Neural-network predictions for known or invented materials (not simulated directly)

ML-r²SCAN+rVV10 run on Os(0001) on LiGaO2(010) (β-NaFeO2 structure) (remark: this method failed a lab check) finished: work of separation = 1.69 J m-2
ML-r²SCAN+rVV10 run on tin(100) on top of Pd-terminated PdCoO2(0001) (remark: this method failed a lab check) finished: work of separation = 3.64 J m-2
ML-r²SCAN+rVV10 run on Mo(110) on Nb-ended NbB2(0001) (aluminium diboride structure) (remark: this method failed a lab check) finished: work of separation = 5.63 J m-2
ML-r²SCAN+rVV10 run on tin(100) on top of sodium oxide (111) (remark: this method failed a lab check) finished: work of separation = 0.45 J m-2
ML-r²SCAN+rVV10 run on tungsten(110) on top of zinc oxide (10−10) (remark: this method failed a lab check) finished: work of separation = 2.40 J m-2
ML-r²SCAN+rVV10 run on titanium nitride (001) on top of niobium nitride (001) (remark: this method failed a lab check) finished: work of separation = 1.42 J m-2
ML-r²SCAN+rVV10 run on Pt3Sn(111) on LaInO3(001) (orthorhombic perovskite structure) (remark: this method failed a lab check) finished: work of separation = 1.48 J m-2
ML-r²SCAN+rVV10 run on Zn(0001) on NaTaO3(001) (orthorhombic perovskite structure) (remark: this method failed a lab check) finished: work of separation = 0.53 J m-2
ML-r²SCAN+rVV10 run on cobalt aluminide (110) on top of hafnium silicate (101) (remark: this method failed a lab check) finished: work of separation = 1.36 J m-2
ML-r²SCAN+rVV10 run on potassium(110) on top of Al-terminated aluminum diboride (0001) (remark: this method failed a lab check) finished: work of separation = 1.13 J m-2
ML-r²SCAN+rVV10 run on silver(111) on top of molybdenum disilicide (101) (remark: this method failed a lab check) finished: work of separation = 2.39 J m-2
ML-r²SCAN+rVV10 run on cobalt aluminide (110) on top of calcium oxide (001) (remark: this method failed a lab check) finished: work of separation = 0.88 J m-2
ML-r²SCAN+rVV10 run on tin(100) on top of Al2SiO5(001) (remark: this method failed a lab check) finished: work of separation = 0.55 J m-2
ML-r²SCAN+rVV10 run on ruthenium aluminide (110) on top of calcium stannate (001) (remark: this method failed a lab check) finished: work of separation = 2.27 J m-2
ML-r²SCAN+rVV10 run on Pt3Sn(111) on top of molybdenum monocarbide (10−10) (remark: this method failed a lab check) finished: work of separation = 3.46 J m-2
ML-r²SCAN+rVV10 run on nickel(001) on top of titanium nitride (001) (remark: this method failed a lab check) finished: work of separation = 2.90 J m-2